Learned estimates of DFT results for materials that may not exist (not first-principles results):

ML-r2SCAN meta-GGA gives Pt₂RhCr₂ in P4/nmm, tetragonal a rigidity modulus of 106 GPa.
ML-r2SCAN meta-GGA predicts that ZnAg₄Sr₂ in P2₁/m, monoclinic has an incompressibility of 45.7 GPa.
ML-r2SCAN meta-GGA predicts that Al₂Sb₄Te in Cmcm, orthorhombic has an electrical resistivity at 300 K of 65 micro-ohm cm.
ML-HSE06 hybrid DFT predicts that ZrHo₃CeGe₃O₁₄ in Pmn2₁, orthorhombic has an ε∞ of 3.76.
ML-r2SCAN+rVV10 predicts that amorphous titanium aluminum hafnium oxide (Ti₀.₆₆Al₀.₁₈Hf₀.₁₆O₁.₉₁) (remark: a learned potential made the glass) has an energy of formation of -3.36 eV per atom.
ML-DD-RSH-CAM gives Lu4Sn3O12 in P-1 a predicted band gap of 5.70 eV.
ML-r2SCAN with HSE06 band edges gives a Nd dopant on a Te site (NdTe) in Ga₅In₅Te₆As₆ in Pmm2, orthorhombic (remark: further charges may be stable; 4f levels left out) a (0/1-) level relative to the valence band maximum of 0.38 eV.
ML-r2SCAN+rVV10 gives a thallium(0001) coating on rock salt-type zirconium nitride (001) (remark: this method failed a lab check) an interfacial cleavage energy of 1.17 J/m2.